an ErSb(100) contact on tetragonal ZrO2(100) was studied in ML-r2SCAN+rVV10 with HSE06 band edges (remark: this method failed a lab check; 4f levels left out), where its electron injection barrier equals 1.20 eV.
I4/mmm NbGa3(101) on Pnnm In4Te3(010) was studied in ML-r2SCAN+rVV10 with HSE06 band edges (remark: this method failed a lab check), where its electron injection barrier equals 0.21 eV.
a Nb3Al2C(110) contact on cubic GeTe(110) was studied in ML-r2SCAN+rVV10 with HSE06 band edges (remark: this method failed a lab check), where its electron injection barrier equals 0.36 eV.
Within ML-r2SCAN+rVV10 with HSE06 band edges, a hexagonal La(0001) contact on HgCdTe2(001) [zincblende (100)] (remark: this method failed a lab check) is found to have an electron injection barrier of -0.35 eV.
a Nb5B6(010) contact on triclinic HfZrO4(101) [baddeleyite (-101)] was studied in ML-r2SCAN+rVV10 with HSE06 band edges (remark: this method failed a lab check), where its electron injection barrier equals 1.24 eV.
Within ML-r2SCAN+rVV10 with HSE06 band edges, an YB12(100) contact on PbF2(110) (remark: this method failed a lab check) is found to have an electron injection barrier of 1.65 eV.
Within ML-r2SCAN+rVV10 with HSE06 band edges, a ZrN(100) contact on Ag2GeS3(110) (remark: this method failed a lab check) is found to have an electron injection barrier of 0.39 eV.
a Ru(0001) contact on SnO2(100) was studied in ML-r2SCAN+rVV10 with HSE06 band edges (remark: this method failed a lab check), where its electron injection barrier equals -0.06 eV.